Predictions of a model fitted to DFT for possibly hypothetical materials (not calculations)

At the ML-r2SCAN level, La4Cu3As8Pd4Rh (I-4m2) shows a C13 of 86 GPa.
According to ML-r2SCAN, Y2HfC3 (P-3m1, no. 164) has an E_coh of 6.79 eV atom⁻¹.
According to ML-r2SCAN, SrZnFe4As2Ir4 (C2/m, no. 12) has a 700–1350 nm absorption cross section per volume of a sphere in water in the small-particle limit of 4.20 μm²/μm³.
At the ML-r2SCAN level, NaY2Co7Si8 (I4mm, no. 107) shows a modulus of elasticity of 212 GPa.